Estimated by a model fitted to DFT

Calculations on Na on the Mg site paired with a Mg vacancy in charge state -3 in rock-salt MgO with surrogate HSE06 yield a rate-limiting migration barrier of 2.08 eV.

With ML-r2SCAN, we obtain for interstitial Mn diffusion in YOF (space group R-3m) (rhombohedral, charge 0) a rate-limiting migration barrier of 1.92 eV.

With surrogate r2SCAN, we obtain for Ge on Zn moving with a neighbouring V_Zn in the 0 charge state in ZnS (zinc-blende) a migration enthalpy of 1.82 eV.

With ML-r2SCAN, we obtain for Ge interstitial in charge state 0 in tetragonal ZrO2 an energy barrier for diffusion (excluding formation) of 1.37 eV.